Properties predicted by machine learning for real and hypothetical materials (not first-principles results).

| compound | symmetry | method | G [GPa] |
|---|---|---|---|
| RhIrZnSi | F-43m | ML-DFT-r2SCAN | 62 |
| Co6Ni4SbMoAu | P4/nmm | ML-DFT-r2SCAN | 73 |